Surrogate-model predictions (not first-principles results)

When Mg₃Au₃Ga₂ in #12 is calculated with ML-DFT-r2SCAN, the interband part of Im ε(ω) at a photon energy of 2 eV is 17.
We ran ML-r²SCAN + SOC on Rb₂LaAcO₄ in #10 and found that its conduction-band spin-splitting coefficient α is 0.000 eV Å.